# Neural-network predictions

With ML-r²SCAN+rVV10 with HSE06 band edges, we obtain for BaMoO4(112) contacted by Fe(110), lattice match 2 (remark: this method failed a lab check) a ΦBp of 4.62 eV.
Calculations on SrYZr8C3N7 (P2/m, no. 10) with ML-DFT-r2SCAN yield a Debye characteristic temperature of 679 K.
With ML-r²SCAN+U, we obtain for Mg5TiMnWO10 (P-1, no. 2) a second-order elastic constant C12 of 108 GPa.
Calculations on La3VO5(OH)3 (P21/m, no. 11) with ML-r²SCAN+U and HSE06 yield a birefringence δ of 0.036.
With ML-DFT-r2SCAN, we obtain for Al5In10Ga2Si4 (I-42m) an imaginary dielectric function ε2 (interband only) at 1 eV of 77.
With ML-r²SCAN shifted to the HSE06 gap, we obtain for Ag3La3TiS8 (R-3m, no. 166) a n(589 nm) of 3.16.
With ML-DFT-r2SCAN, we obtain for Ba2MgUO6 (P21/c, no. 14) an IR intensity of the most intense mode of 1528 km/mol.
With ML-DFT-r2SCAN, we obtain for Sc4TeSe3 (Pmmm) a λ × ρ0 of 13.2 ×10⁻¹⁶ Ω m².